| Crystal | Space group | Theory | Remark | Estimated band gap [eV] |
|---|---|---|---|---|
| rhombohedral Ca4ZrO6 | R-3c | ML-DFT-HSE06 | - | 5.5 |
| Tb7SmIn7H17 | P2/m | ML-DFT-HSE06 | 4f levels left out | 0.0 |
| triclinic Li3Sc3Ag4Te14O40 | P1 | ML-DFT-HSE06 | - | 3.2 |
| monoclinic Ca2PtSi2 | C2/m | ML-DFT-HSE06 | - | 0.0 |
| tetragonal Ca2ZnGe2OS6 | P-421m | ML-DFT-HSE06 | - | 3.6 |
| cubic Fe6GaAs | Fm-3m | ML-DFT-HSE06 | - | 0.0 |
| orthorhombic BaSr2CrF8 | Fdd2 | ML-DFT-HSE06 | - | 4.6 |
| monoclinic CoFeO2(OH)2 | C2/m | ML-DFT-HSE06 | - | 2.9 |
| orthorhombic Y2LuH3O3 | Imm2 | an ML model of an optimally tuned hybrid with spin-orbit coupling | - | 5.2 |
| monoclinic (PO)F·3HF | Cc | ML-DFT-HSE06 | - | 8.4 |
| monoclinic NaLiThS3 | P21/m | ML-HSEsol | - | 3.3 |
| KLiMgSiTe4 | P21/m | ML-DFT-HSE06 | - | 1.9 |
| PbZrO4 | P21/c | ML-DFT-HSE06 | - | 2.6 |
| monoclinic LiB2N2H11 | P21/c | ML-DFT-HSE06 | - | 7.2 |
| monoclinic K3Ca2UTe6 | C2/m | ML-GW (G0W0 from HSE06) | - | 2.1 |
| triclinic Ca12SiC10 | P1 | ML-DFT-HSE06 | - | 0.1 |